Machine-learning estimates, not calculations

[ML-r²SCAN] GeO₂ (space group P3₁21), interstitial boron diffusion, α-quartz, charge state -1: migration barrier = 2.04 eV
[ML-estimated HSE] m-HfO₂, boron substitutional on hafnium next to a magnesium substitutional on hafnium (remark: shallow levels aren't counted): E(0/+1) - E_VBM = 0.77 eV
[ML-HSE] cubic GaP, chlorine substitutional on phosphorus next to lithium at an interstitial site (remark: shallow levels aren't counted): E(+2/+3) - E_VBM = 0.96 eV
[surrogate HSE] Ge-I, indium on a lattice site next to iron at an interstitial site: binding energy (neutral pair from neutral constituents, positive if bound) = 0.93 eV
[ML-estimated HSE] ceria (CeO₂) (space group Fm-3m), carbon at an interstitial site next to hydrogen at an interstitial site (remark: shallow levels aren't counted): E(-1/+1) - E_VBM = 2.8 eV
[surrogate HSE] C (space group Fd-3m), As on C's site next to interstitial N: binding energy ((As_C-Nᵢ)•• formed from As_C• + Nᵢ•, positive if bound) = -0.88 eV
[surrogate r²SCAN] CdTe (space group F-43m), interstitial sulfur diffusion, zinc-blende, charge state 0: migration barrier = 0.57 eV
[estimated r²SCAN] ZrO₂ (space group P4₂/nmc), interstitial chromium diffusion, tetragonal, charge state +1: migration barrier = 2.17 eV
[estimated HSE] CuAu-I ordered InGaAs₂ (space group P-4m2), lanthanum substitutional on indium next to fluorine at an interstitial site, an ordered alloy: binding energy (neutral pair from neutral constituents, positive if bound) = 0.41 eV
[surrogate HSE] cubic Y₂O₃ (space group Ia-3), gallium substitutional on yttrium next to a scandium substitutional on yttrium: binding energy ((Ga_Y-Sc_Y)× formed from Ga_Y× + Sc_Y×, positive if bound) = 0.18 eV
[ML-estimated HSE] α-quartz SiO2 (space group P3221), Nb on Si's site next to interstitial Si (remark: shallow levels aren't counted): E(-1/0) - E_VBM = 5.91 eV
[ML-predicted HSE] zinc-blende SiGe, palladium substitutional on silicon next to a selenium substitutional on silicon, an ordered alloy (remark: shallow levels aren't counted): E(+1/+2) - E_VBM = 0.1 eV